compound, symmetry, theory, shear modulus μ [GPa]
Ba₆Cu₂Ni₅W₃O₂₂, P1̄, ML-r2SCAN+U, 59
CrFe₅O₇F, R3m, ML-r2SCAN+U, 54